crystal, space group, method, average electron effective mass [m_e]
Ba₄Np₂Mn₃As₂O₁₈, C2/c, ML-r2SCAN+U, 12.2
CsZn2(BO3)Cl2, R32, ML-r2SCAN, 0.49
NaLaSe2, R-3m, ML-r2SCAN+rVV10, 0.60
Rb₂Al₉Se₁₆, P1, ML-r2SCAN+rVV10, 5.9
K₂ZnH₄ (potassium tetrahydridozincate), Pnma, ML-r2SCAN, 0.76
PbCuF₅, I4/m, ML-r2SCAN+U, 2.13
LiCuO₂, C2/m, ML-r2SCAN, 0.92
Nd₃MnGaS₇, P6₃, ML-r2SCAN, 2.9
Mg₃Nb₆Bi₂Sb₁₀Pd₁₀, C2, ML-r2SCAN, 0.77
NaSrGaO₃, Cc, ML-r2SCAN, 0.40
La₂MnGa₂O₈, C2/m, ML-r2SCAN+U, 7.3
Rb₂AgCuCl₄, Fddd, ML-r2SCAN+rVV10, 0.43
C₇H₆BNO₂, P2₁/c, ML-r2SCAN, 4.9
K₃BiTe₂S, P2₁3, ML-r2SCAN+rVV10, 1.83
PbZn31O16S16, C2, ML-r2SCAN, 0.267
Sr₄Ca₃Mg₂I₁₈, P-1, ML-r2SCAN+rVV10, 1.00
C₃₂H₃₀Sn₂, P-1, ML-r2SCAN+rVV10, 2.63
Rb₃Cs₃MgBr₈, R-3m, ML-r2SCAN+rVV10, 0.42
SnCu₂GeS₄, Pmn2₁, ML-r2SCAN, 0.58
Ba₂RuO₄, Pnma, "ML-HSE06 with spin-orbit coupling where it matters, over all directions", 8.5
Bi₂SiS₅, Cmcm, ML-r2SCAN+rVV10, 0.36
LaAgPF, P4/nmm, ML-r2SCAN, 0.270
Te₂CoF₆, C2/m, ML-r2SCAN+U, 1.47
C₁₀H₄Cl₂B₂Se, P-1, ML-r2SCAN+rVV10, 2.43
Ac₃TaO₇, P-1, ML-r2SCAN, 1.68
Ca₃Si₂B₆O₁₆, I4cm, ML-r2SCAN, 0.64
BaMoF₆, P312, ML-r2SCAN+U, 21.1
S13H7Cl2FO2, P21, ML-r2SCAN+rVV10, 4.4
CaMg₂(MoO₄)₂·2H₂O, C2/m, ML-r2SCAN+U, 6.2
Li3MnSO6, C2, ML-r2SCAN, 7.4
B₁₈H₁₄O₄, P-1, ML-r2SCAN+rVV10, 4.8
Mn₉FeNi₂S₁₂, P4₂/mmc, ML-r2SCAN, 2.29